# Neural-network predictions for materials that may not exist (not simulated directly)

Compound; Space group; Method; Long-wavelength refractive index
LiYSn2Cl8; P2/m; ML-r2SCAN+rVV10 shifted to the HSE06 gap; 1.97
Cl₆MnNa₂Sn; R-3, no. 148; ML-r2SCAN+U+rVV10 shifted to the HSE06 gap; 1.86